# Machine-learning estimates (not simulated directly)

When a dilute Mn impurity in Bi (R3̄m) is calculated with ML-r2SCAN+rVV10, the heat of solution with respect to the pure elemental solute is 1.0 eV.

We ran ML-r2SCAN with HSE06 band edges on Hf2Ni on O-terminated diamond(111) (remark: this method failed a lab check) and found that its Ec − EF at the interface is 3.2 eV.

When Au₆AsZr (Cmcm) is calculated with ML-PBEsol, the bulk modulus B is 145 GPa.

When CaAl2Te2S2 (P21) is calculated with ML-r2SCAN, the hole effective mass mp* is 0.9 m_0.

When SnNi₅As₂ (Cmcm) is calculated with ML-r2SCAN, the G is 49 GPa.

We ran ML-r2SCAN+rVV10 on Au (001)/Ca-terminated CaTiO₃ (010) (orthorhombic perovskite type) (remark: this method failed a lab check) and found that its work of separation (WoS) is 0.8 J/m^2.

When LaBaSbS (R3m) is calculated with ML-HSE06, the estimated band gap is 0.5 eV.

We ran ML-r2SCAN on a dilute Ir solute in Ru (P63/mmc) and found that its heat of solution with respect to the pure elemental solute is -0.1 eV.